{"formula": "(331)-oriented TiMoZn₂ surface", "sg": "Fm-3m, cubic", "xc": "ML-r2SCAN+rVV10", "WF [eV]": 4.32}